# Surrogate-model predictions for real and hypothetical materials

Formula	Symmetry	Method	Result
Ba2BiNa3O7	Pmmm	ML-r2SCAN, quasi-harmonic to first order	mean linear thermal expansion coefficient at room temperature from r2SCAN 22 ppm/°C
Zr3S	R32	ML-r2SCAN	orientation-averaged linear expansion coefficient α(300 K) 8 ppm/°C
Li8TiS6	P63cm	ML-r2SCAN+rVV10	orientation-averaged linear expansion coefficient α(300 K) 21 ppm/°C
Tm3Co2B7	P6/mmm	ML-r2SCAN, quasi-harmonic to first order	mean linear thermal expansion coefficient at room temperature from r2SCAN 7 ppm/°C
ScNi5Sb	P4/mmm	ML-r2SCAN, quasi-harmonic to first order	mean linear thermal expansion coefficient at room temperature from r2SCAN 12 ppm/°C
K3AuO2	Cc	ML-r2SCAN, quasi-harmonic to first order	mean linear thermal expansion coefficient at room temperature from r2SCAN 22 ppm/°C
Ca5Ga3	P63/mcm	ML-r2SCAN	orientation-averaged linear expansion coefficient α(300 K) 18 ppm/°C
CaZn4Se5	P1	ML-r2SCAN+rVV10, quasi-harmonic to first order	mean linear thermal expansion coefficient at room temperature from r2SCAN 7 ppm/°C